At the ML-r2SCAN with HSE06 band edges level, ScPt3 on AlP(110) (remark: this method failed a lab check) shows an electron barrier of 0.72 eV.